amorphous Fe83Nb17 oxide by ML-r²SCAN (remark: a learned potential made the glass) → static relative permittivity εr 18.1
glassy Si0.54Zr0.29Mg0.17O1.83 by ML-r²SCAN (remark: a learned potential made the glass) → static relative permittivity εr 8.8
amorphous Ta59Pb24Ge17 oxide by ML-r²SCAN (remark: a learned potential made the glass) → static relative permittivity εr 17.5
amorphous Si44Hf29Ca27 oxide by ML-r²SCAN (remark: a learned potential made the glass) → static relative permittivity εr 9.8
amorphous Hf63Ta30Ca7 oxide by ML-r²SCAN (remark: a learned potential made the glass) → static relative permittivity εr 18.6
glassy Bi0.77Si0.23O1.61 by ML-r²SCAN (remark: a learned potential made the glass) → static relative permittivity εr 21.8
glassy yttrium boron oxynitride (B/(Y+B) = 0.22, N/(N+O) = 0.52) by ML-r²SCAN (remark: a learned potential made the glass) → static relative permittivity εr 19.0
glassy Hf0.58Si0.35Ta0.07O2.03 by ML-r²SCAN (remark: a learned potential made the glass) → static relative permittivity εr 11.7
glassy Ti0.73Y0.27O1.87 by ML-r²SCAN (remark: a learned potential made the glass) → static relative permittivity εr 27.4
glassy Ba0.55Zr0.45O1.45 by ML-r²SCAN (remark: a learned potential made the glass) → static relative permittivity εr 17.1
glassy Si0.84Bi0.09Hf0.07O1.96 by ML-r²SCAN (remark: a learned potential made the glass) → static relative permittivity εr 5.13
glassy Ga0.47Bi0.43Te0.1O1.55 by ML-r²SCAN (remark: a learned potential made the glass) → static relative permittivity εr 18.6